At the ML-r2SCAN shifted to the HSE06 gap level, CaAl3VO8 [Cmcm] shows a long-wavelength limit of the optical refractive index n_∞ of 1.72. At the ML-r2SCAN+rVV10 shifted to the HSE06 gap level, KHg2CrBr8 [P-1] shows a long-wavelength limit of the optical refractive index n_∞ of 2.02. According to ML-r2SCAN shifted to the HSE06 gap, As6O13 [Imm2] has a long-wavelength limit of the optical refractive index n_∞ of 1.87. At the ML-r2SCAN+U shifted to the HSE06 gap level, Cr5(PO4)4 [P-1] shows a long-wavelength limit of the optical refractive index n_∞ of 1.76.